AuHf2Se4 (C2/m) / ML-r2SCAN+rVV10 / bare intraband plasma frequency ħω_p: 3.01 eV
Sr5P2O2 (Ima2) / ML-r2SCAN+rVV10 and r2SCAN / effective LO phonon energy ħω_LO: 34.5 meV
ZrAg<sub>6</sub>Ga<sub>6</sub> (Pmm2, orthorhombic) / ML-r2SCAN / reflectivity at the dip: 62.6 %
Nd3AlGa2O9 (P-31m) / ML-HSE06 / below-gap reflectance: 0.122
langasite-type CTAS / ML-r2SCAN / electronic polarizability α<sub>e</sub>: 26.9 Å³ per formula unit
BZO (R-3, rhombohedral), (10-14) surface plane / ML-r2SCAN / E<sub>SS</sub> − E<sub>V</sub> (filled surface states): 0.316 eV
KRbGdInO4 (P-3m1) / ML-r2SCAN / ZPE: 45.5 meV atom⁻¹
Ba<sub>2</sub>CuS<sub>2</sub>F<sub>2</sub> (I4/mmm, tetragonal) / ML-r2SCAN / Debye temp. (from avg. phonon frequency): 329 K
In<sub>8</sub>Ga<sub>2</sub>Co<sub>3</sub>Os<sub>9</sub>Rh (P2<sub>1</sub>/m, monoclinic) / ML-r2SCAN / bare intraband plasma frequency ħω_p: 2.98 eV
thallium niobate (R-3, rhombohedral) / ML-r2SCAN+rVV10 / maximum phonon wavenumber: 812 cm-1
Nb2VRu3 (Fm-3m) / ML-r2SCAN / maximum local spin magnetic moment μ<sub>spin</sub> within a sphere: 0.94 Bohr magnetons
Zr<sub>5</sub>AuIn<sub>4</sub> (P4/mmm, tetragonal) / ML-r2SCAN / R(450 nm): 45.5 %
Cd<sub>2</sub>VO<sub>3</sub>(SbO<sub>4</sub>) (Cm, monoclinic) / ML-r2SCAN + SOC / magnitude of the conduction-band spin splitting: 0.0 meV
Cd<sub>4</sub>TeSe<sub>2</sub>S (Cmcm, orthorhombic) / ML-r2SCAN+rVV10 and r2SCAN / wavenumber of the most intense infrared band: 212 cm-1
MgAl<sub>2</sub> (Cmcm, orthorhombic) / ML-r2SCAN / bare intraband plasma frequency ħω_p: 9.06 eV
GeH<sub>6</sub>ZnN<sub>2</sub>O<sub>10</sub>Re<sub>2</sub> (P-1, triclinic) / ML-r2SCAN+rVV10 / electron effective mass m<sub>n</sub>* (density of states): 7.3 m_e
BaSr<sub>2</sub>SnRh (P4/mmm, tetragonal) / ML-r2SCAN / color coordinate L*: 72.3
ScNiPdZn (F-43m, cubic) / ML-r2SCAN / interband imaginary permittivity ε″ at 1.25 eV: 10.2
BaMgSe<sub>2</sub> (Pna2<sub>1</sub>, orthorhombic), antisite Se on the Ba sublattice, at the chemical potential limit most favorable to the defect / ML-r2SCAN+rVV10 with HSE06 band edges (remark: further charges may be stable) / defect formation energy at the valence band maximum (q = -1): 3.08 eV
Na<sub>5</sub>Co<sub>3</sub>F<sub>12</sub> (P-62m, hexagonal) / ML-r2SCAN+U / Fermi velocity v<sub>F</sub> (rms): 0.521 ×10⁵ m/s
BaLu2O4 (Fd-3m) / ML-r2SCAN / Fröhlich coupling constant α for electrons: 1.98
ScNi2Si (P63/mmc) / ML-r2SCAN / lowest plasmon excitation energy: 16.2 eV
Sc2Mn (P63/mmc) / ML-r2SCAN / specific heat at constant volume at 298 K: 0.494 J/(g K)
CaLa<sub>6</sub>Zr (P4/mmm, tetragonal) / ML-r2SCAN / universal anisotropy index A^U: 0.99